# Learned estimates of DFT results for real and hypothetical materials

At the ML-r2SCAN level, Cu24Rh3Mo4TcSe32 (I-42m, #121) shows an estimated E_g of 0.0 eV. At the ML-DD-r²SCANH with spin-orbit coupling level, CoP2 (P2_1/c, #14) shows an estimated E_g of 0.6 eV. At the ML-r²SCAN with HSE06 band edges level, scandium incorporated on the carbon sublattice (ScC) in CB3 (Imma, #74) (remark: further charges may be stable) shows an E(0/-) - E_VBM of 1.9 eV. At the ML-r²SCAN with hybrid band edges level, 4H-SiC with an amorphous Nb0.5Sc0.5O1.22N0.52 overlayer (remark: a learned potential made the glass; this method failed a lab check) shows a conduction band discontinuity (barrier for electrons) of -0.7 eV.